Learned estimates of DFT results

Q: What does ML-r²SCAN+rVV10 give for Zn3BeBa4Ge4S16 (P21/c, monoclinic)?
A: The K0 is 39.9 GPa.

Q: What does ML-r²SCAN+rVV10 give for ZnAg2GeTeSe3 (Cm, monoclinic)?
A: The K0 is 54 GPa.

Task: estimate the ML-r²SCAN result for AlKRb2O3 (C2/m, monoclinic).
Answer: K0 43.3 GPa

Task: estimate the ML-r²SCAN result for SnSc2La2GeO (C2/m, monoclinic).
Answer: K0 77 GPa